Approximate values from a learned model for materials that may not exist (not calculations):

With ML-r2SCAN+rVV10 with HSE06 band edges, we obtain for single-layer SnSe₂ supported on Mg(10-10) (remark: this method failed a lab check) an electron barrier of 0.04 eV.